Q: What does ML-DFT (r2SCAN) give for amorphous Si93Sc7 oxide (remark: a learned potential made the glass)?
A: The formation energy is -2.96 eV/atom.

Q: What does ML-r2SCAN+rVV10 with HSE06 band edges give for Pb(111)/Sr-ended SrZrO<sub>3</sub>(101)?
A: The n-SBH is 2.16 eV.

Q: What does ML-r2SCAN+rVV10 with HSE06 band edges give for a P-3m1 CaZn<sub>2</sub>As<sub>2</sub>(10-11)/R-3m RbNdS<sub>2</sub>(0001) stack (remark: 4f levels left out)?
A: The valence band offset (CaZn<sub>2</sub>As<sub>2</sub> relative to RbNdS<sub>2</sub>) is -0.19 eV.

Task: estimate the ML-r2SCAN+rVV10 result for amorphous C69B27N4 at 1.739 g/cm³ (remark: a learned potential made the glass).
Answer: formation energy 0.41 eV/atom